# Predictions of a model fitted to DFT for possibly hypothetical materials

[ML-HSE06] Ca5As3H in P63/mcm, (0001) surface, from the bulk band edges: VBM depth below vacuum = 2.36 eV
[ML-r2SCAN] monoclinic Ca2NbS6Y(10-1) slab in P21/c, from the bulk band edges: VBM depth below vacuum = 6.07 eV
[ML-HSE06] AgGeAsO5 in C2/c, (100) surface, from the bulk band edges: VBM depth below vacuum = 7.09 eV
[ML-HSE06] monoclinic Ba2LaMoO6(010) slab in P21/c, from the bulk band edges: VBM depth below vacuum = 3.99 eV
[ML-r2SCAN+rVV10] orthorhombic Ba3In2P4(013) slab in Pnnm, from the bulk band edges: VBM depth below vacuum = 3.42 eV
[ML-r2SCAN] monoclinic Fr3NpO4(OH)2·3H2O(100) slab in C2/c, from the bulk band edges: VBM depth below vacuum = 4.94 eV
[ML-r2SCAN] Cs4Ga3BTe8 in Cc, (010) surface, from the bulk band edges: VBM depth below vacuum = 4.23 eV
[ML-HSE06] Ra2SrMoO6 in I4/m, (110) surface, from the bulk band edges: VBM depth below vacuum = 5.05 eV
[ML-HSE06] tetragonal CaHgTe2(110) slab in I-42d, from the bulk band edges: VBM depth below vacuum = 5.75 eV
[ML-r2SCAN] orthorhombic BFHg2N2(100) slab in P212121, from the bulk band edges: VBM depth below vacuum = 6.17 eV
[ML-HSE06] orthorhombic La2O4Sr(001) slab in Pnma, from the bulk band edges: VBM depth below vacuum = 5.94 eV
[ML-HSE06] monoclinic Li2Na2NpO4(001) slab in C2/m, from the bulk band edges: VBM depth below vacuum = 2.93 eV
[ML-r2SCAN+rVV10] tetragonal BeCd4Te5(100) slab in I-4m2, from the bulk band edges: VBM depth below vacuum = 5.44 eV
[ML-r2SCAN] rhombohedral O6SeZn3(0001) slab in R-3, from the bulk band edges: VBM depth below vacuum = 6.74 eV
[ML-HSE06] tetragonal AlInMgTe4(210) slab in I-4, from the bulk band edges: VBM depth below vacuum = 6.15 eV
[ML-HSE06] SiRuS in P21/c, (010) surface, from the bulk band edges: VBM depth below vacuum = 5.82 eV
[ML-HSE06] La2TeSeF2 in R-3m, (10-14) surface, from the bulk band edges: VBM depth below vacuum = 5.17 eV
[ML-r2SCAN] monoclinic O8Ti3Zn2(31-1) slab in C2/m, from the bulk band edges: VBM depth below vacuum = 7.36 eV
[ML-r2SCAN] hexagonal AcH3O3(10-10) slab in P63/m, from the bulk band edges: VBM depth below vacuum = 5.56 eV
[ML-HSE06] orthorhombic La4N2S3(101) slab in Pnnm, from the bulk band edges: VBM depth below vacuum = 4.96 eV
[ML-HSE06] trigonal MnO6SbY(11-20) slab in P312, from the bulk band edges: VBM depth below vacuum = 8.51 eV
[ML-r2SCAN] cubic Dy2O7Ti2(110) slab in Fd-3m, from the bulk band edges (remark: 4f levels left out): VBM depth below vacuum = 6.26 eV
[ML-HSE06] BaAu2O2 in I41/amd, (411) surface, from the bulk band edges: VBM depth below vacuum = 4.75 eV
[ML-HSE06] Ba3SrO4 in Cmmm, (130) surface, from the bulk band edges: VBM depth below vacuum = 3.74 eV